Estimated by a model fitted to DFT

At the estimated HSE06 level, interstitial Re atoms, q = +1 in bulk hexagonal BN shows a hopping barrier for long-range diffusion of 0.61 eV.

According to estimated HSE06, the nearest-neighbour pair of As at a site normally held by Hf and Si occupying one Hf site in monoclinic HfO2 has a binding energy associated with As_Hf(-3) + Si_Hf(-2) → As_Hf–Si_Hf(-5) of -0.41 eV.

According to estimated HSE06, a defect pair of interstitial gallium and a vanadium interstitial defect in gallium nitride (GaN) has a binding energy (positive if they attract) (between neutral defects) of 1.84 eV.

At the ML-predicted HSE06 level, a N interstitial beside a Cr interstitial in 4H-SiC (remark: shallow levels aren't counted) shows an energy of the 0/-1 transition above the valence band top of 3.03 eV.